Surrogate-model predictions

surrogate r2SCAN+rVV10 predicts that Mn5Si3-type Y5Si3 (10-10) on a face-centered cubic Pd (111) substrate has a separation work of 4.29 J/m^2.
surrogate r2SCAN+rVV10 gives monoclinic Ni3Sn4 (20-1) on a tetragonal LaOF (101) substrate (remark: this method failed a lab check: work of separation) a separation work of 0.7 J/m^2.
surrogate r2SCAN+rVV10 gives Ga2O3 (010) (β-gallia type) covered by CoAl (110) (remark: this method failed a lab check: a work of adhesion's change between two substrates) an ideal work of separation (W_sep) of 2.61 J/m^2.
surrogate r2SCAN+rVV10 predicts that Pnma CoB(210) on Cmc21 BaMgF4(010) (remark: this method failed a lab check: work of separation) has a separation work of 0.59 J/m^2.
surrogate r2SCAN+rVV10 gives hexagonal La10Si8O3 (10-10) on an orthorhombic HfSi2 (010) substrate a separation work of 2.29 J/m^2.
surrogate r2SCAN+rVV10 predicts that cubic YMg (110) on a rhombohedral MgAl2Se4 (0001) substrate (remark: this method failed a lab check: work of separation) has a separation work of 0.68 J/m^2.
surrogate r2SCAN+rVV10 gives inverse perovskite Ti3InN (100) on a hexagonal Ti2GaC (0001) substrate a separation work of 3.64 J/m^2.
surrogate r2SCAN+rVV10 gives CuAu(101) on MgSiN2(100) (β-NaFeO2 structure) (remark: this method failed its lab check) an ideal work of separation (W_sep) of 1.62 J/m^2.
surrogate r2SCAN+rVV10 predicts that Pm-3n V3Sn(110) on Pm-3m YPt3(111) has a separation work of 4.67 J/m^2.
surrogate r2SCAN+rVV10 gives C-terminated antiperovskite-structured Ti3AlC (001) covered by TiN (001) (remark: this method has passed no lab check, and failed one on pairs that react) an ideal work of separation (W_sep) of 3.04 J/m^2.
surrogate r2SCAN+rVV10 gives hexagonal Hf2S (10-10) on a body-centered cubic Nb (110) substrate a separation work of 3.12 J/m^2.
surrogate r2SCAN+rVV10 predicts that Ta-terminated TaN (0001) (tungsten carbide type) covered by Cd (0001) (remark: this method has passed no lab check, and failed one on pairs that react) has an ideal work of separation (W_sep) of 3.07 J/m^2.
surrogate r2SCAN+rVV10 predicts that sulvanite-type Cu3VSe4 (100) on a tetragonal AgLaOS (001) substrate has a separation work of 1.27 J/m^2.
surrogate r2SCAN+rVV10 gives cubic Nb3Ge (100) on a cotunnite-type BaH2 (100) substrate (remark: this method failed a lab check: work of separation) a separation work of 1.71 J/m^2.
surrogate r2SCAN+rVV10 predicts that body-centered cubic W (110) on an orthorhombic LaRhO3 (001) substrate (remark: this method failed a lab check: work of separation) has a separation work of 4.3 J/m^2.
surrogate r2SCAN+rVV10 gives TiO2 (001) (brookite type) covered by Co (0001) (remark: this method failed a lab check: a work of adhesion's change between two substrates) an ideal work of separation (W_sep) of 1.56 J/m^2.
surrogate r2SCAN+rVV10 gives tetragonal InBi (001) on a cubic perovskite SrMnO3 (100) substrate (remark: this method failed a lab check: work of separation) a separation work of 1.06 J/m^2.
surrogate r2SCAN+rVV10 gives tetragonal SrGa4 (101) on an orthorhombic NiSi (001) substrate a separation work of 2.15 J/m^2.
surrogate r2SCAN+rVV10 predicts that P42/mnm IrO2(110) on Fm-3m SrCl2(110) (remark: this method failed a lab check: work of separation) has a separation work of 1.07 J/m^2.
surrogate r2SCAN+rVV10 gives C49 HfGe2 (010) on a tetragonal VNi3 (112) substrate a separation work of 3.81 J/m^2.
surrogate r2SCAN+rVV10 predicts that hexagonal TaS2 (0001) on an α-CaF2 (111) substrate (remark: this method failed a lab check: work of separation) has a separation work of 0.24 J/m^2.
surrogate r2SCAN+rVV10 predicts that β-TeO3 (01-12) on a cubic C (100) substrate has a separation work of 2.37 J/m^2.
surrogate r2SCAN+rVV10 gives Pd(111) on Sn-ended Ti2SnC(0001) (211 MAX structure) (remark: this method has passed no lab check, and failed one on pairs that react) an ideal work of separation (W_sep) of 3.66 J/m^2.
surrogate r2SCAN+rVV10 predicts that B2 SmRh (111) on a SiO2 (101) [P4_12_12] substrate (remark: this method failed a lab check: work of separation) has a separation work of 3.04 J/m^2.
surrogate r2SCAN+rVV10 predicts that orthorhombic InGaN2 (110) [wurtzite (10-10)] on an orthorhombic AlInN2 (010) [wurtzite (10-10)] substrate has a separation work of 3.73 J/m^2.
surrogate r2SCAN+rVV10 gives trigonal Li2ZrF6 (10-10) on an orthorhombic Cs2P3 (001) substrate a separation work of 0.21 J/m^2.
surrogate r2SCAN+rVV10 predicts that Fm-3m Ir(100) on Pnma Sb2S3(100) (remark: this method failed a lab check: work of separation) has a separation work of 2.44 J/m^2.
surrogate r2SCAN+rVV10 predicts that hexagonal Ti (0001) on an orthorhombic OsP2 (001) substrate (remark: this method failed a lab check: work of separation) has a separation work of 5.3 J/m^2.
surrogate r2SCAN+rVV10 predicts that B1 MgO (100) on an orthorhombic BaCl2 (100) substrate has a separation work of 0.26 J/m^2.
surrogate r2SCAN+rVV10 gives α-V3S (100) on a pyrite-type PdSb2 (100) substrate a separation work of 2.26 J/m^2.
surrogate r2SCAN+rVV10 gives cubic InAs (110) on a cubic BaS (100) substrate a separation work of 0.37 J/m^2.
surrogate r2SCAN+rVV10 predicts that chalcopyrite CuBS2 (101) on an orthorhombic Ba2ZnSb2 (010) substrate has a separation work of 1.11 J/m^2.